Estimates for ideal, clean interfaces

estimated r2SCAN+rVV10 predicts that P4/mmm NbIr(101) on Pm-3m CsAu(110) (remark: this method failed a lab check: work of separation) has a work of separation per unit area of 1.37 J m⁻².
estimated r2SCAN+rVV10 gives a rock-salt potassium hydride (110)/rhombohedral NaErS2(10-14) stack a work of separation per unit area of 0.5 J m⁻².
estimated r2SCAN+rVV10 predicts that a hexagonal aluminum diboride (0001)/hexagonal Zr5Si3(0001) stack has a work of separation per unit area of 3.52 J m⁻².
estimated r2SCAN+rVV10 predicts that P42/mnm MnF2(110) on Fm-3m Na2Se(110) has a work of separation per unit area of 0.88 J m⁻².
estimated r2SCAN+rVV10 gives P63/mmc Be(0001) on P31c Ge3N4(10-10) (remark: this method failed a lab check: work of separation) a work of separation per unit area of 2.49 J m⁻².
estimated r2SCAN+rVV10 predicts that an orthorhombic lanthanum yttrium oxide (001)/rhombohedral germanium telluride (11-20) stack has a work of separation per unit area of 1.17 J m⁻².
estimated r2SCAN+rVV10 predicts that a fcc gold(110)/tetragonal tetrapalladium sulfide (001) stack has a work of separation per unit area of 2.72 J m⁻².
estimated r2SCAN+rVV10 gives a D03 LaMg3(100)/face-centered cubic silver(100) stack a work of separation per unit area of 1.96 J m⁻².